formula & space group & method & density of states at the Fermi energy [per eV per atom] \\
\hline
YAu & Pm-3m, cubic & ML-r2SCAN & 0.483 \\